Machine-learning estimates (not simulated directly):

1. non-crystalline magnesium tin zirconium oxide (Mg<sub>0.58</sub>Sn<sub>0.31</sub>Zr<sub>0.11</sub>O<sub>1.42</sub>): ML-r2SCAN+rVV10 (remark: a learned potential made the glass) mass density 4.80 g/cm3
2. AlO<sub>2</sub> (space group Pna2<sub>1</sub>): ML-r²SCAN electron effective mass m* 3.4 m_0
3. amorphous As30Sb17Si11Te36Se6: ML-HSE06 (remark: a learned potential made the glass) estimated bandgap without tail states 1.52 eV
4. RhLa/amorphous hafnium oxide interface: ML-r²SCAN (remark: a learned potential made the glass) unrelaxed W<sub>sep</sub> 2.72 J/m2
5. C<sub>34</sub>H<sub>28</sub>N<sub>4</sub> (space group C2/m), neutral N vacancy, N-rich: ML-r²SCAN defect formation energy 2.05 eV
6. CaMg2 on InAlAs2(110): ML-r²SCAN interfacial energy σ -1.09 J/m2
7. P-3m1 CaCd2As2(0001) on P2/c MgWO4(110): ML-r2SCAN+rVV10 with HSE06 band edges valence band step from MgWO<sub>4</sub> to CaCd<sub>2</sub>As<sub>2</sub> 4.43 eV
8. Ba<sub>0.5</sub>Pb<sub>0.5</sub>Zr<sub>0.5</sub>Sn<sub>0.5</sub>O<sub>3</sub>/LaLu<sub>0.5</sub>Al<sub>0.5</sub>O<sub>3</sub> heterostructure on a (001) GdScO<sub>3</sub> substrate: an ML model of a dielectric-dependent hybrid+SOC (remark: this method failed a lab check) conduction band step from Ba<sub>0.5</sub>Pb<sub>0.5</sub>Zr<sub>0.5</sub>Sn<sub>0.5</sub>O<sub>3</sub> to LaAl<sub>0.5</sub>Lu<sub>0.5</sub>O<sub>3</sub> 2.31 eV
9. cobalt aluminide (110)/α-cristobalite-structured silica(101) stack: ML-r2SCAN+rVV10 with HSE06 band edges n-type Schottky barrier 3.92 eV
10. orthorhombic SrYCuTe3 (space group Cmcm), Cu vacancy (Vac_Cu) diffusion, ion charge: 1, path: the easiest: ML-r2SCAN+rVV10 on a learned potential's paths diffusion barrier 1.21 eV
11. Sr<sub>4</sub>GeTe<sub>2</sub> (space group R-3): ML-r2SCAN+rVV10 effective hole mass 1.88 m_0
12. Sr6PdP2N (space group P21/c): ML-r2SCAN+rVV10 estimated electronic band gap 0.00 eV
13. Mg<sub>4</sub>CdTe<sub>5</sub> (space group P3m1): ML-r2SCAN+rVV10 effective hole mass 1.09 m_0
14. tungsten pentoxide (W<sub>2</sub>O<sub>5</sub>) (space group Pba2): ML-r2SCAN+U bulk modulus B 181 GPa
15. Pd<sub>9</sub>Ir<sub>2</sub>Co<sub>4</sub>Ti<sub>2</sub>(11-20) surface (space group P6<sub>3</sub>mc): ML-BEEF-vdW, on RPBE's structures E<sub>ads</sub>(H) from BEEF-vdW -0.49 eV
16. Ag(111) on MgF2(110) (rutile structure): ML-r2SCAN+rVV10 with HSE06 band edges n-type Schottky barrier 2.78 eV
17. InRh<sub>2</sub>H<sub>2</sub>(105) surface (space group I4/mmm): ML-r²SCAN work function φ 4.59 eV
18. calcium stannate/SrTi<sub>0.75</sub>Hf<sub>0.25</sub>O<sub>3</sub> heterostructure on a (001) NdScO<sub>3</sub> substrate: an ML model of a dielectric-dependent hybrid+SOC (remark: this method failed a lab check) conduction band step from CaSnO<sub>3</sub> to SrHf<sub>0.25</sub>Ti<sub>0.75</sub>O<sub>3</sub> -0.21 eV
19. BaIn2Se4 (space group Fd-3m), interstitial In: ML-r2SCAN with HSE06 band edges (remark: further charges may be stable) donor level (+/0) above E<sub>v</sub> 1.59 eV
20. Rb3Mg2Cl7 (space group I4/mmm): ML-r2SCAN+rVV10 electron effective mass m* 0.44 m_0
21. WPt<sub>2</sub>Ir<sub>2</sub>Mo (space group C2/c): ML-r²SCAN rigidity modulus 163 GPa
22. non-crystalline Te-Se-As-Ga-Sb (27 at.% Se, 21 at.% As, 10 at.% Ga and 9 at.% Sb, balance Te): ML-r2SCAN+D3 (remark: a learned potential made the glass) formation energy E<sub>f</sub> -0.10 eV/atom
23. Mg2Ni3As (space group P63/mmc), (10-12) surface: ML-r²SCAN NH<sub>3</sub> adsorption energy using the regularized-restored SCAN (r²SCAN) functional -0.95 eV
24. TaPd6Zn (space group P4/mmm): ML-r²SCAN rigidity modulus 77 GPa
25. Ni<sub>4</sub>CaO<sub>5</sub> (space group C2/m): ML-r2SCAN+U (remark: without LO-TO splitting) highest phonon wavenumber at q = 0 (without LO–TO splitting) 532 cm⁻¹
26. C13H9N3O2 (space group P21): ML-r2SCAN+rVV10 bulk modulus B 13.6 GPa
27. P6/mmm Li3N(10-10) on P63/mmc Co(0001): ML-r2SCAN+rVV10 (remark: this method failed a lab check) W<sub>sep</sub> 1.70 J/m2
28. ZnCuAgY<sub>3</sub>Te<sub>6</sub> (space group P3m1): ML-HSE06 formation energy from the elements -1.12 eV/atom
29. BiMn<sub>2</sub>Sb<sub>2</sub>TeO<sub>10</sub> (space group P-1), neutral Mn vacancy, Mn-rich: ML-r2SCAN+U defect formation energy 4.13 eV
30. ZnTe<sub>0.375</sub>S<sub>0.625</sub>/In<sub>0.1875</sub>Al<sub>0.3125</sub>Ga<sub>0.5</sub>As<sub>0.8125</sub>Sb<sub>0.1875</sub> heterostructure on a (110) GaP substrate: ML-HSE06+SOC (remark: this method failed a lab check) conduction band step from ZnS<sub>0.625</sub>Te<sub>0.375</sub> to In<sub>0.1875</sub>Al<sub>0.3125</sub>Ga<sub>0.5</sub>As<sub>0.8125</sub>Sb<sub>0.1875</sub> -0.32 eV
31. K<sub>2</sub>RaSe<sub>2</sub>O<sub>6</sub> (space group R-3m): ML-r²SCAN (remark: without LO-TO splitting) highest phonon wavenumber at q = 0 (without LO–TO splitting) 807 cm⁻¹
32. In<sub>0.25</sub>Al<sub>0.625</sub>Ga<sub>0.125</sub>As/Al<sub>0.1875</sub>In<sub>0.8125</sub>P heterostructure on a (001) GaAs substrate: ML-HSE06+SOC (remark: this method failed a lab check) conduction band step from In<sub>0.25</sub>Al<sub>0.625</sub>Ga<sub>0.125</sub>As to In<sub>0.8125</sub>Al<sub>0.1875</sub>P -0.18 eV